# Properties predicted by machine learning for known or invented materials (not first-principles results)

We ran ML-r2SCAN+rVV10 on a-TiO$_{2}$–Al$_{2}$O$_{3}$ (92.5 mol% TiO$_{2}$, 7.5 mol% Al$_{2}$O$_{3}$) (remark: a learned potential made the glass) and found that its density is 3.84 g/cm³.
When a-Co$_{26}$B$_{6}$O$_{68}$ (at.%) is calculated with ML-r2SCAN meta-GGA (remark: a learned potential made the glass), the formation energy is -1.59 eV/atom.
When ZrMo$_{3}$Te$_{6}$I$_{2}$ in Cmcm is calculated with ML-r2SCAN+rVV10, the hole mass is 1.32 m_e.
When Al2MnO5(OH) in Pmn21 is calculated with ML-r2SCAN, quasi-harmonic to first order, the mean linear thermal expansion at 300 K by r2SCAN is 6.9 10⁻⁶/K.